Estimates, from a fitted model

Columns: ML-estimated highest Raman-active frequency [cm⁻¹]; ML-estimated Young's modulus [GPa]
Ba3Nb2BeO9 = 860 190
Na2Ni(MoO4)2 = 920 70
lead disulfide (PbS2) = 470 63
B2MnO4 = 1200 220
Br5LaO16Sn = 880 40
LiPSr = 390 90
I9K3V2 = 240 16
Li0.3Cs0.7Cl = 230 22
BBr2Ca4H2N5 = 3000 54
Na2NiO8W2 = 920 110
FeH11C3S2IO10 = 3400 28
AsGa3P2 = 370 130
CoSeSi = 450 220